Surrogate-model predictions

estimated r2SCAN+rVV10 run on bcc Ta (110)/trigonal CaIr2P2 (10-10) junction (remark: this method failed a lab check: work of separation) finished: work of separation = 2.66 J/m²
estimated r2SCAN+rVV10 run on rutile RuO2 (101)/tetragonal BaTe3 (100) junction (remark: this method failed a lab check: work of separation) finished: work of separation = 0.92 J/m²
estimated r2SCAN+rVV10 run on Im-3m Ta(100) on P4/mmm NbRu(101) finished: work of separation = 4.59 J/m²
estimated r2SCAN+rVV10 run on orthorhombic Ru5Si3 (110)/rhombohedral TlBiS2 (0001) junction (remark: this method failed a lab check: work of separation) finished: work of separation = 0.9 J/m²